Approximate values from a learned model for materials that may not exist (not calculations)

[ML-r2SCAN meta-GGA] EuPaO4 in R-3m: static dielectric constant κ = 22.3
[ML-HSE06 hybrid DFT] Ta3O6P in Pa-3: predicted band gap = 1.87 eV
[ML-r²SCAN+rVV10] CuZn(110) on NbC(001) (rock salt structure) (remark: this method failed a lab check): interfacial work of separation = 1.95 J/m²
[ML-r²SCAN+rVV10] PdSe2 in Pbca, v_Se^{0} defect, Se-rich regime: defect formation energy = 2.05 eV
[ML-r2SCAN meta-GGA] Ra3Na6V6Cu4PdO26 in C2/c: modulus of rigidity = 31.2 GPa
[ML-r2SCAN meta-GGA] Fe3Al in C2/m, v_Al^{0} defect, Al-rich regime: defect formation energy = 2.85 eV
[an ML model of the study of a defect (r²SCAN, against HSE06's band edges)] ErVO4 in I41/a, N_i defect (remark: further charges may be stable): mid-gap defect formation energy in the most favourable chemical-potential limit = 5.39 eV
[ML-r2SCAN meta-GGA] largely disordered Ca3Mo gate electrode on ZrO2, with 2 interfacial O atoms per nm² (remark: a learned potential made the glass): work per unit area to separate the interface without relaxation = 3.98 J/m²
[ML-r²SCAN+U] Al2WO6 in P-31m: hole effective mass = 1.59 mₑ
[ML-r²SCAN+rVV10] U2Tl5SbSeS7 in R3m: hole effective mass = 6.0 mₑ
[ML-r2SCAN meta-GGA] ThNBr(001) slab in P4/nmm: surface energy per unit area = 0.09 J/m²
[ML-r²SCAN+rVV10] amorphous In55Sn17Zr15Al13 oxide (remark: a learned potential made the glass): elastic modulus (E) = 118 GPa
[ML-r²SCAN+rVV10 with HSE06 band edges] Pm-3m TbHg(111) on Pnma YScO3(100) (remark: this method failed a lab check; 4f levels left out): n-type SBH = 1.82 eV
[ML-r2SCAN meta-GGA] HfPt5Ga2 in I4/mmm: bulk modulus = 217 GPa
[ML-r²SCAN+rVV10 with HSE06 band edges] ML Bi2Te3 supported on Zn (0001) (remark: this method failed a lab check): n-type SBH = -0.67 eV
[ML-r²SCAN+U] CsCo2P6O18 in C2/m: predicted band gap = 0.11 eV
[ML-r2SCAN meta-GGA] glassy Y0.6La0.25Si0.15O1.575 (remark: a learned potential made the glass): static dielectric constant ε0 = 18.4
[an ML model of a learned potential] glassy Mg0.52Al0.36Si0.06Ti0.06O1.3: mass density (ρ) = 2.93 g/cm3
[ML-r²SCAN+rVV10] CuAu(101) on Ta2Si(101) (CuAl2 structure) (remark: this method failed a lab check): interfacial work of separation = 3.41 J/m²
[ML-r2SCAN meta-GGA] K2LiZn3Cu9F27 in P2221: static dielectric constant κ = 8.3
[ML-DD-RSH-CAM] Hf3CO4 in R-3m, v_O defect (remark: further charges may be stable): (+/0) level relative to the valence band maximum = 1.92 eV
[ML-r2SCAN meta-GGA] Al(W) alloy at 800 K: free energy of solute segregation to grain boundaries = -0.35 eV
[ML-r2SCAN meta-GGA] Nb4OsC3 in P63/mmc: modulus of rigidity = 141 GPa
[ML-r²SCAN+rVV10] SbNO2F6(010) slab in P-1: VBM depth below vacuum = 10.06 eV